Estimated by a model fitted to DFT

{"compound": "I4/mmm Gd2BiO2(103) on Pm-3m AuZn(110)", "method": "ML-estimated r²SCAN+rVV10", "work of separation [J/m²]": 1.2}
{"compound": "Ir (001)/rock salt-structured NbN (110) interface", "method": "ML-estimated r²SCAN+rVV10", "remark": "this method has passed no lab check, and failed one on pairs that react", "work of separation [J/m²]": 4.5}
{"compound": "Ir (100) [Fm3̄m]/NdGaO₃ (110) [Pnma] interface", "method": "ML-estimated r²SCAN+rVV10", "remark": "this method failed a lab check: work of separation", "work of separation [J/m²]": 1.8}
{"compound": "MoB₂ (101̄1) [R3̄m]/TiSi₂ (021) [Cmcm] interface", "method": "ML-estimated r²SCAN+rVV10", "work of separation [J/m²]": 3.7}
{"compound": "V (110) [Im3̄m]/Re (101̄1) [P6₃/mmc] interface", "method": "ML-estimated r²SCAN+rVV10", "work of separation [J/m²]": 6.3}
{"compound": "Pnma SrNbO3(010) on Cmcm BaZnOS(010)", "method": "ML-estimated r²SCAN+rVV10", "remark": "this method failed a lab check: work of separation", "work of separation [J/m²]": 0.9}
{"compound": "CsAu (110) [Pm3̄m]/Zn₂SnO₄ (010) [Imma] [spinel (110)] interface", "method": "ML-estimated r²SCAN+rVV10", "work of separation [J/m²]": 1.1}
{"compound": "R-3m Pt3Te4(0001) on Pnma GeS(100)", "method": "ML-estimated r²SCAN+rVV10", "remark": "this method failed a lab check: work of separation", "work of separation [J/m²]": 0.4}
{"compound": "Hf (0001)/Co2Si-structured Ni₂Si (210) interface", "method": "ML-estimated r²SCAN+rVV10", "remark": "this method has passed no lab check, and failed one on pairs that react", "work of separation [J/m²]": 4.4}
{"compound": "Cu₂ZnSnS₄ (001) [I4̄]/TlBr (100) [Pm3̄m] interface", "method": "ML-estimated r²SCAN+rVV10", "work of separation [J/m²]": 0.5}
{"compound": "YPd₃ (111) [Pm3̄m]/Ir (111) [Fm3̄m] interface", "method": "ML-estimated r²SCAN+rVV10", "work of separation [J/m²]": 3.8}
{"compound": "CuAu (110) [P4/mmm]/Ru₄Si₃ (001) [Pnma] interface", "method": "ML-estimated r²SCAN+rVV10", "work of separation [J/m²]": 3.1}
{"compound": "P63/mmc C(0001) on P63mc ZnS(0001)B", "method": "ML-estimated r²SCAN+rVV10", "remark": "this method failed a lab check: work of separation", "work of separation [J/m²]": 0.2}
{"compound": "CaPtO₃ (011) [Cmcm]/LuNiSb (100) [F4̄3m] interface", "method": "ML-estimated r²SCAN+rVV10", "work of separation [J/m²]": 2.8}
{"compound": "AgLaOS (001) [P4/nmm]/Pb₂ZrTiO₆ (100) [I4mm] [perovskite (110)] interface", "method": "ML-estimated r²SCAN+rVV10", "work of separation [J/m²]": 1}
{"compound": "P63/mmc Ti2InN(0001) on Pmmn Cu3Al(021)", "method": "ML-estimated r²SCAN+rVV10", "work of separation [J/m²]": 4.1}